Task: estimate the ML-r²SCAN+rVV10 result for amorphous Ti80Si20 oxynitride with 50% N (remark: a learned potential made the glass).
Answer: gravimetric density 3.90 g/cm3

Task: estimate the ML-DD-RSH-CAM result for I vacancy in ZnH29C28IO10 (space group P21/c) (remark: further charges may be stable).
Answer: transition level ε(1+/0) measured from the VBM 3.05 eV